Ti in Pt at 850 K | ML-r2SCAN | free energy of segregation to grain boundaries 0.04 eV
Au with Nb in solid solution (600 K) | ML-r2SCAN | free energy of segregation to grain boundaries -0.20 eV
Ta in Rh at 650 K | ML-r2SCAN | free energy of segregation to grain boundaries -0.18 eV
Al with Zn in solid solution (450 K) | ML-r2SCAN | free energy of segregation to grain boundaries -0.16 eV